Approximate values from a learned model:

compound; method; remark; Young's modulus [GPa]
a-Si–B–N–H (54 at.% Si, 9 at.% B, 14 at.% N and 23 at.% H, density 2.290 g/cm³); ML-r2SCAN+rVV10; a learned potential made the glass; 108
a-H14O13Si73 (density 2.196 g/cm³); ML-r2SCAN+rVV10; a learned potential made the glass; 88
B14Fe51Ni35 amorphous alloy; ML-r2SCAN; "a learned potential made the glass; the modulus is about 15% above a fully relaxed glass's"; 146
a-Si–N–H (45 at.% Si, 40 at.% N and 15 at.% H, density 2.855 g/cm³); ML-r2SCAN+rVV10; a learned potential made the glass; 208
amorphous calcium germanium lanthanum oxide (Ge/(Ca+Ge+La) = 0.23, La/(Ca+Ge+La) = 0.19); ML-r2SCAN+rVV10; a learned potential made the glass; 73
amorphous Fe95Si5 at 2.539 g/cm³; ML-r2SCAN+rVV10; a learned potential made the glass; 199
a-Ge23Se26Te51; ML-r2SCAN+rVV10; a learned potential made the glass; 17.6
amorphous Ge18Se57Te14S11; ML-r2SCAN+rVV10; a learned potential made the glass; 14.1
a-Te0.76Pb0.24O1.76; ML-r2SCAN+rVV10; a learned potential made the glass; 35.9
amorphous Ge49Zn31La13In7 oxide; ML-r2SCAN+rVV10; a learned potential made the glass; 80
amorphous As56In18Zn17La9 oxide; ML-r2SCAN+rVV10; a learned potential made the glass; 69
a-Ta0.7Ge0.18Ti0.07Nb0.05O2.375; ML-r2SCAN+rVV10; a learned potential made the glass; 86
amorphous Zr82Mo18 oxide; ML-r2SCAN+rVV10; a learned potential made the glass; 120
a-Al0.77Si0.19Nb0.04O1.635; ML-r2SCAN+rVV10; a learned potential made the glass; 135
B32Ta7Zr61 amorphous alloy; ML-r2SCAN; "a learned potential made the glass; the modulus is about 15% above a fully relaxed glass's"; 119
amorphous Ni90Zr10 oxynitride with 50% N; ML-r2SCAN+rVV10; a learned potential made the glass; 113